Machine-learning estimates, not calculations

Calculations on ZrIr3(111) grown on trigonal GeO2(10-10) with ML-estimated r2SCAN+rVV10 (remark: this method failed a lab check: work of separation) yield a work of separation of 3.45 J/m². Calculations on CuAu(001) grown on Au(110) with ML-estimated r2SCAN+rVV10 yield a work of separation of 3.29 J/m². Calculations on CoSn(10-10) grown on Lu(10-10) with ML-estimated r2SCAN+rVV10 yield a work of separation of 3.43 J/m². Calculations on I4/m Ta4N5(100) on Fm-3m SrF2(111) with ML-estimated r2SCAN+rVV10 (remark: this method failed a lab check: work of separation) yield a work of separation of 1.43 J/m². With ML-estimated r2SCAN+rVV10, we obtain for Cu(111) grown on W2C(111) a work of separation of 3.65 J/m². With ML-estimated r2SCAN+rVV10, we obtain for P63/mmc Ti2GaC(0001) on P63/mcm Sc5Si3(0001) a work of separation of 3.69 J/m². With ML-estimated r2SCAN+rVV10, we obtain for the Be(0001)–ZrN(001) interface (remark: this method has passed no lab check, and failed one on pairs that react) a work of separation of 2.28 J/m². Calculations on Al(111) on Si2N2O(010) (sinoite structure) with ML-estimated r2SCAN+rVV10 (remark: this method failed its lab check) yield a work of separation of 1.91 J/m². Calculations on TiO(001) grown on RbTmS2(10-14) with ML-estimated r2SCAN+rVV10 (remark: this method failed a lab check: work of separation) yield a work of separation of 1.64 J/m². With ML-estimated r2SCAN+rVV10, we obtain for P-6m2 MoP(10-10) on Pbca HfO2(010) (remark: this method failed a lab check: work of separation) a work of separation of 1.47 J/m². Calculations on Pm-3m VIr3(100) on P63/mcm Ta5N6(0001) with ML-estimated r2SCAN+rVV10 yield a work of separation of 3.5 J/m². Calculations on hexagonal CdS(11-20) grown on MgTe2(100) with ML-estimated r2SCAN+rVV10 yield a work of separation of 0.91 J/m².